Estimates for ideal, clean interfaces

Calculations on cubic ZrB₁₂(100) deposited on orthorhombic Pd₇Se₄(100) with surrogate r2SCAN+rVV10 yield a work of separation of 3.1 J m⁻².
With surrogate r2SCAN+rVV10, we obtain for fcc Pd(110) deposited on cubic Nb₃Sn(111) a work of separation of 5 J m⁻².
Calculations on orthorhombic YSi(111) deposited on fcc Cu(100) with surrogate r2SCAN+rVV10 yield a work of separation of 2.4 J m⁻².
Calculations on Cmcm CrB(021) on P42/mnm TiO2(110) with surrogate r2SCAN+rVV10 (remark: this method failed a lab check: work of separation) yield a work of separation of 2.6 J m⁻².
Calculations on Pm-3m SmRh(110) on I4/mcm Hf2Si(211) with surrogate r2SCAN+rVV10 yield a work of separation of 3.1 J m⁻².
With surrogate r2SCAN+rVV10, we obtain for VB(111) with an Ir(111) overlayer (remark: this method has passed no lab check, and failed one on pairs that react) a work of separation of 5.1 J m⁻².
With surrogate r2SCAN+rVV10, we obtain for cubic NdB₆(111) deposited on tetragonal YPO₄(110) (remark: this method failed a lab check: work of separation) a work of separation of 1.1 J m⁻².
Calculations on trigonal CaZn₂As₂(101̄1) deposited on tetragonal AlGaAs₂(001) [zincblende (100)] with surrogate r2SCAN+rVV10 yield a work of separation of 0.8 J m⁻².